Calculated results with some random noise added

compound	space group	system	theory	remark	result
hexagonal La2O3	-	nitrogen-hydrogen pair (N_O–H_i)	approximate DFT-HSE06	-	transition level below conduction band (0/-2) 1.19 eV
monoclinic ZrO2	-	gallium-tantalum pair (Ga_Zr–Ta_Zr)	approximate DFT-HSE06	the host may rearrange around Ga_Zr–Ta_Zr(+2)	transition level below conduction band (+2/+1) 5.02 eV
2H-AlN	-	lithium-yttrium pair (Li_Al–Y_Al)	approximate DFT-HSE06	the host may rearrange around Li_Al–Y_Al(+2); the host may rearrange around Li_Al–Y_Al(+1)	transition level below conduction band (+2/+1) 5.77 eV
ferroelectric orthorhombic HfO2	-	titanium-hydrogen pair (Ti_Hf–H_i)	approximate DFT-HSE06	-	transition level below conduction band (0/-2) 1.47 eV
rutile SnO2	P4_2/mnm, tetragonal	indium-antimony pair (In_Sn–Sb_Sn)	approximate DFT-HSE06	-	transition level below conduction band (+1/0) 2.55 eV
zinc-blende SiGe	-	phosphorus-hydrogen pair (P_Ge–H_i), an ordered alloy	approximate DFT-HSE06	at or just beyond a band edge in HSE06	transition level below conduction band (+2/0) 1.01 eV
zinc-blende GaAs	F-43m	As on Ga's site next to In on Ga's site	approximate DFT-HSE06	-	transition level below conduction band (+1/0) 1.27 eV
diamond-cubic Ge	Fd-3m	S on Ge's site next to a vacancy of Ge	approximate DFT-HSE06	-	transition level below conduction band (+1/0) 0.97 eV